| crystal | theory | remark | result |
|---|---|---|---|
| junction between KTa0.5Nb0.5O3 and Sr0.5Pb0.5TiO3 on a (001) FeYO3 substrate | an ML model of a dielectric-dependent hybrid+SOC | this method failed a lab check | CBO (Sr0.5Pb0.5TiO3 − KTa0.5Nb0.5O3) 0.4 eV |
| junction between PbTiO3 and LaScO3 on a (001) GdScO3 substrate | an ML model of a dielectric-dependent hybrid+SOC | this method failed a lab check | CBO (LaScO3 − PbTiO3) 2.8 eV |
| junction between BaSnO3 and Ba0.5Ca0.5Hf0.75Ge0.25O3 on a (001) Ca0.5Pb0.5Zr0.5Ge0.5O3 substrate | an ML model of a dielectric-dependent hybrid+SOC | this method failed a lab check | CBO (Ba0.5Ca0.5Hf0.75Ge0.25O3 − BaSnO3) 2.9 eV |
| KTa0.5Sb0.5O3/YScO3 on KNbO3(001) | an ML model of a dielectric-dependent hybrid+SOC | this method failed a lab check | CBO (YScO3 − KTa0.5Sb0.5O3) 2.0 eV |